These calculated values have been blurred a little, so none is exact

Calculations on W on Hf's site next to interstitial O in HfZrO4 in Pc (an ordered alloy) with approximate HSE06 hybrid DFT (remark: W_Hf–O_i(-5) may not be converged; some electrons of W_Hf–O_i(-5) may be the host's own) yield a transition level ε(2-/5-) measured from the VBM of 4.4 eV. Calculations on In on Ga's site next to In on Ga's site in β-Ga2O3 in C2/m with approximate HSE06 hybrid DFT yield a binding energy Eb (> 0 is attractive) for EF = Ev + Eg/2 of 0.37 eV.